* Ti3AgSn2Os6 in Fm-3m: ML-r2SCAN Drude plasma frequency calculated with r2SCAN 3.66 eV
* Ba2AlNiGe2 in C2221: ML-r2SCAN ΔH_f -0.55 eV/atom
* Ba2Ga7Zn in P-4m2: ML-r2SCAN ħω_p 4.21 eV
* Ni6Pd5Pt (150) surface in Immm: ML-r2SCAN electron work function 4.71 eV
* Tl5Ag3(P2S6)2 in C2/c, strontium on the silver site (Sr_Ag): an ML model of the study of a defect (r2SCAN+rVV10, against HSE06's band edges) (remark: further charges may be stable) E_f(defect) at E_F = (E_V + E_C)/2 for the most favorable chemical potentials 1.24 eV
* C5H5BrCuI2O3 in C2/c: ML-r2SCAN+rVV10 ΔH_f -0.35 eV/atom
* double-layer NbCoTe4: ML-r2SCAN+rVV10 (remark: this method failed a lab check) work of separation W_sep 0.365 J/m^2
* SrMo3Ge3 (11-20) surface in P63/m: ML-r2SCAN+rVV10 electron work function 3.66 eV
* cubic InP (110)/half-Heusler TmNiSb (110) junction: ML-r2SCAN+rVV10 with HSE06 band edges (remark: 4f levels left out) VBO (InP relative to TmNiSb) -1.04 eV
* amorphous Te72Ga12Se12Sb4: ML-HSE06 (remark: a learned potential made the glass) estimated band gap excluding tail states 1.24 eV
* Sn2BNS2 in P21, temperature: 300: ML-r2SCAN+rVV10 average lattice thermal conductivity κ_L at 300 K without isotope scattering (Boltzmann transport equation, r2SCAN) 3.3 W/m·K
* tetragonal Cu2WS4 (001) covered by hexagonal AlN (11-20): ML-r2SCAN+rVV10 (remark: this method failed a lab check) W_sep 0.47 J/m^2